Machine-learning estimates, not calculations

With surrogate HSE06, we obtain for Mg at a site normally held by Ge paired with substitutional N on the Ge site at nearest-neighbour distance in diamond-cubic Ge (Fd-3m) a binding energy (positive if they attract) (Fermi level at mid-gap) of 1.82 eV.
With ML-estimated r2SCAN, we obtain for S atom at an interstitial site [+2] in zinc-blende ZnTe a long-range migration barrier of 0.67 eV.
Calculations on interstitial Au, q = +1 in HfO2 (monoclinic) with ML-estimated r2SCAN yield a long-range migration barrier of 2.51 eV.
Calculations on Ga substituting for In and one Mn atom in place of a host Zn atom on neighbouring sites in InGaZnO4 (P2/m) (an ordered alloy) with ML-HSE06 yield a binding energy (positive if they attract) (Ga_In(0) + Mn_Zn(+2) → Ga_In–Mn_Zn(+2)) of 0.06 eV.
With ML-r2SCAN, we obtain for the -6 state of Ba_Ti bound to a nearest-neighbour Ti vacancy in TiO2 (I41/amd) (anatase) a long-range migration barrier of 2.6 eV.
Calculations on substitutional Li on the Al sublattice beside a Ga atom occupying an Al site in θ-Al2O3 (C2/m) with surrogate HSE06 yield a charge-conserving binding energy for Ga_Al(0) + Li_Al(-1) → Ga_Al–Li_Al(-1) of -0.02 eV.
With ML-HSE06, we obtain for silver replacing a silicon atom paired with silver in place of one silicon atom in silicon (remark: shallow levels aren't counted) an energy of the -1/-2 transition above the valence band top of 1.05 eV.
Calculations on Co_i in charge state -1 in SiGe (ordered zinc-blende) with surrogate r2SCAN yield a migration enthalpy of 0.59 eV.